These calculated values have been blurred a little, so none is exact

formula & case & theory & thermodynamic +1/0 level above the valence band [eV] \\
\hline
silicon & vacant Si site beside a C atom occupying a Si site & approximate HSE06 & 0.58 \\